Estimates, from a fitted model

# ML-estimated high-frequency dielectric constant; ML-estimated mean atomic volume [Å³]; ML-estimated formation enthalpy [eV/atom]; ML-estimated bulk modulus [GPa]
BaGe2H6O8: 2.69 11.27 -1.68 42
MgSb2Pb3O9: 5.1 13.38 -1.68 100
GeV₄O₈: 5.9 10.31 -2.44 190
InFe₃PSe₇: 8.7 22.7 -0.41 40
RbPbF₃: 2.65 20.8 -2.58 34
Cd₃Sb₁.₅P₀.₅: 17.6 27.3 -0.10 50
ZrZn₂S₄ [Cmmm, #65]: 6.6 21.0 -1.30 56
BrCl₃: 3.91 28.9 -0.15 7.0
ReN₃: 11.1 11.47 0.24 110
BaFeSO: 5.2 20.6 -1.93 63
Cr₂.₉₄Ca₀.₀₄O₄: 5.6 9.75 -2.36 210
LaTb2GaCo2O9: 4.86 11.70 -2.75 170
Zn₂BrF: 4.21 20.3 -1.36 31
CoRu0.94Sb0.06F6: 2.83 12.84 -2.08 21
Zr0.0503Ti0.9566S2 [P-3m1]: 14.3 19.31 -1.46 45
Pb0.53Sn0.47Te: 39.6 32.4 -0.34 40